ML-r2SCAN predicts that SrLaInSeS3 (Pnma, No. 62) has an electronic part of the relative permittivity at the r²SCAN level of 6.27.
ML-r2SCAN predicts that NaIn5S8 (F-43m, No. 216) has an isotopically pure average lattice thermal conductivity at 300 K (r2SCAN, BTE) of 2.35 W/m-K.
ML-r2SCAN predicts that ErMg2Re2Tc (P63/mmc) has a K0 of 137 GPa.
ML-r²SCAN+rVV10 gives Ca4BiSbO (I4mm, No. 107) a ΔEf of -1.82 eV/atom.